Calculated results with some random noise added

crystal & space group & system & functional & E_mig for 3D diffusion [eV] \\
\hline
SiC (silicon carbide) & F-43m, no. 216 & migration of the Cl interstitial, 3C, +1 charge state & approximate HSE06 & 1.97 \\